Surrogate-model predictions

At the ML-predicted r2SCAN+rVV10 level, Fm-3m DyH2(111) on P21/c PrCuS2(001) (remark: this method failed a lab check: work of separation) shows an interfacial work of separation of 1.3 J/m^2.

At the ML-predicted r2SCAN+rVV10 level, Fm-3m Pb(111) on I41/a SrAu2O4(112) (remark: this method failed a lab check: work of separation) shows an interfacial work of separation of 2.14 J/m^2.

At the ML-predicted r2SCAN+rVV10 level, I4/mcm Co2B(110) on C2/m NbAs2(10-1) shows an interfacial work of separation of 3.44 J/m^2.

At the ML-predicted r2SCAN+rVV10 level, Pnnm Pd2B(010) on R-3m CaCN2(01-12) (remark: this method failed a lab check: work of separation) shows an interfacial work of separation of 0.9 J/m^2.